Zn3O(SO4)2 in P21/m, Li on Zn's site, in the growth that favours it most
functional: ML-r2SCAN with HSE06 band edges
remark: further charges may be stable
formation energy with Fermi level in mid gap: 0.1 eV